Neural-network predictions.

| compound | theory | remark | predicted Tauc gap [eV] |
|---|---|---|---|
| melt-quenched amorphous silicon aluminum boron oxide (Al/(Si+Al+B) = 0.18, B/(Si+Al+B) = 0.03) | ML-r2SCAN with HSE06's shift | a learned potential made the glass; this method failed a lab check | 7.1 |
| amorphous Si39In22Ga20Cu19 oxide | ML-r2SCAN with HSE06's shift | a learned potential made the glass; this method failed a lab check | 3.7 |